Surrogate-model predictions

| crystal | functional | remark | work of separation [J/m²] |
|---|---|---|---|
| Sr2Ta2O7(010)/Ca3SiO(001) | surrogate r2SCAN+rVV10 | - | 1.3 |
| Pm-3m YAg(110) on R-3m RbErS2(0001) | surrogate r2SCAN+rVV10 | this method failed a lab check: work of separation | 0.3 |
| Pt5Se4(001)/InGaP2(100) [zincblende (110)] | surrogate r2SCAN+rVV10 | this method failed a lab check: work of separation | 0.8 |
| Pm-3m LaPd3(110) on Pmn21 WTe2(001) | surrogate r2SCAN+rVV10 | - | 1.3 |
| P63/mmc MoSe2(0001) on I41/amd CaCrO4(101) | surrogate r2SCAN+rVV10 | - | 0.3 |
| hexagonal Co(0001)/CaPdF6(01-12) | surrogate r2SCAN+rVV10 | this method failed a lab check: work of separation | 2.2 |
| BaNiO3(10-10)/Cr2O3(0001) | surrogate r2SCAN+rVV10 | - | 1.2 |
| α-W(100)/Ag2SiS3(001) | surrogate r2SCAN+rVV10 | this method failed a lab check: work of separation | 2.4 |
| Ga2Te5(100)/AgScSe2(0001) | surrogate r2SCAN+rVV10 | - | 0.7 |
| Fm-3m Pt(100) on Fm-3m YB12(100) | surrogate r2SCAN+rVV10 | - | 5 |
| RuB2(100)/TbHg(111) | surrogate r2SCAN+rVV10 | - | 3.2 |
| Cr3Si(110)/NdPt2(110) | surrogate r2SCAN+rVV10 | - | 4.2 |
| Bi2Ir2O7(100)/LuS(100) | surrogate r2SCAN+rVV10 | - | 3.1 |
| Li(110) on a CeO2(110) substrate | surrogate r2SCAN+rVV10 | this method failed a lab check: a work of adhesion's change between two substrates | 2.3 |
| Cr2AlC(0001)/ScAlO3(110) | surrogate r2SCAN+rVV10 | this method failed a lab check: work of separation | 2 |
| Al5C3N(0001)/Ba2CaWO6(101) | surrogate r2SCAN+rVV10 | - | 1 |